Learned estimates of DFT results for materials that may not exist (not simulated directly).

ML-DFT (r2SCAN) predicts that Hf8Mg8Ru3C (space group C2221, no. 20) has an ωp,min of 1.7 eV.
ML-r2SCAN+rVV10 predicts that Rb4Sc3YS8 (space group R-3m) has a mh* (∥ c) of 7 m0.